A fitted model's guesses.

| formula | symmetry | case | theory | defect formation enthalpy ΔH<sub>f</sub> [eV] |
|---|---|---|---|---|
| Ti<sub>6</sub>IrB<sub>3</sub> | P2<sub>1</sub>/m | neutral missing Ir atom, iridium chemical potential at its upper limit | ML-r2SCAN | 3.73 |
| BaGaGe2O5 | P4/mmm | neutral Ga vacancy, Ga-rich | ML-r2SCAN+U | 3.71 |